amorphous Ge44Ga14Se17Te25 by an ML model of a learned potential => ρ$_{mass}$ 5.02 g cm⁻³
a-B$_{0.56}$Al$_{0.44}$O$_{0.83}$N$_{0.447}$ by ML-r²SCAN (remark: a learned potential made the glass) => static relative permittivity 6.63
cubic scandium trialuminide (111) on top of rhombohedral RbLaS2(0001) by ML-r2SCAN+rVV10 with HSE06 band edges (remark: this method failed a lab check) => φ$_{Bn}$ 3.10 eV
CoCuAl$_3$(130) surface (space group Cmcm) by ML-r²SCAN => vacuum work function 4.46 eV